AlGaAs$_{2}$(112) [P-4m2] [zincblende (110)] with a CsAgO(100) [I4/m] overlayer by ML-r2SCAN+rVV10 -> minimum atom–atom distance between film and substrate 1.81 Å
CsLuSe2 (R-3m) by ML-r2SCAN+rVV10 -> rate of change of the band gap with pressure -57 meV/GPa
La$_{3}$YTaCO$_{10}$ (I-42m) by ML-r2SCAN shifted to the HSE06 gap -> optical absorption edge at 10 μm⁻¹ (direct transitions only) 3.67 eV
Na$_{3}$O$_{2}$Te (P-62m) by ML-r2SCAN+rVV10 -> cell volume per atom 18.3 Å3/atom
C$_{22}$H$_{30}$FeO$_{4}$ (P-1) by ML-r2SCAN+rVV10 -> predicted bandgap volume deformation potential α$_{V}$ -0.41 eV
Sc2Cr2O7 (I41/a) by ML-r2SCAN+U -> stiffness matrix element C$_{11}$ 374 GPa
V$_{2}$As$_{2}$Se$_{7}$ (C2/m) by ML-r2SCAN+U -> Weiss constant θ 136 K
Ti$_{6}$InAl (Pm-3) by ML-DFT-r2SCAN -> magnetic moment 0.001 Bohr magnetons per atom
Ni$_{6}$SnO$_{8}$ (I4/mmm) by ML-r2SCAN+U and HSE06 -> electronic polarizability α$_{e}$ 18.9 Å³ per formula unit
Cs$_{2}$NaVCl$_{6}$ (P-1) by ML-r2SCAN+U+rVV10 shifted to the HSE06 gap -> predicted absorption onset energy minus bandgap 0.355 eV
CaCuIn$_{2}$ (Cmcm) by ML-DFT-r2SCAN -> mean sound velocity v$_{m}$ 2.64 km/s
BaPdCl$_{6}$ (R-3m) by ML-r2SCAN+rVV10 -> cohesive energy with SOC 3.28 eV atom⁻¹